Machine-learning estimates, not calculations

crystal  theory  remark  ideal work of separation [J/m2]
Cu(100) (Fm-3m)/LaZn(110) (Pm-3m) interface  ML-predicted r²SCAN+rVV10  -  2.63
I-42m Cu2CdSnS4(001) on F-43m GaAs(110)  ML-predicted r²SCAN+rVV10  -  0.45
GaSb(111)B (F-43m)/SnSb2Te4(0001) (R-3m) interface  ML-predicted r²SCAN+rVV10  -  0.44
Fe(111) (Im-3m)/Mo3Te4(01-12) (R-3) interface  ML-predicted r²SCAN+rVV10  -  1.9
Fd-3m ScNi2(100) on R-3m Pt3Te4(0001)  ML-predicted r²SCAN+rVV10  -  2.15
Fd-3m YRh2(111) on F-43m CuCl(110)  ML-predicted r²SCAN+rVV10  this method failed a lab check: work of separation  2.08
LuNiSb(110) (F-43m)/BaPdS2(110) (Cmcm) interface  ML-predicted r²SCAN+rVV10  -  1.65
ScVO4(100) (I41/amd)/La2O3(0001) (P-3m1) interface  ML-predicted r²SCAN+rVV10  -  0.92
Cs2O(10-14) (R-3m)/Pb2ZrTiO6(110) (I4mm) [perovskite (100)] interface  ML-predicted r²SCAN+rVV10  -  1.96
SiO2(100) (P41212)/AgBr(110) (Fm-3m) interface  ML-predicted r²SCAN+rVV10  -  1.09
LaRh2(110) (Fd-3m)/Sr2SnS4(100) (Ama2) interface  ML-predicted r²SCAN+rVV10  this method failed a lab check: work of separation  1.45
Pnnm RuP2(010) on Cmcm CsCuO(110)  ML-predicted r²SCAN+rVV10  -  0.48
I4/mcm Ta5Si3(110) on P3121 GeO2(10-11)  ML-predicted r²SCAN+rVV10  this method failed a lab check: work of separation  3.39
Ti5Si4(001) (P41212)/NbAs(001) (I41md) interface  ML-predicted r²SCAN+rVV10  -  4.37
SrMg2Sb2(0001) (P-3m1)/TlSe(100) (I4/mcm) interface  ML-predicted r²SCAN+rVV10  -  0.56
F-43m BeSe(110) on Cmc21 Rb2S3(100)  ML-predicted r²SCAN+rVV10  -  0.64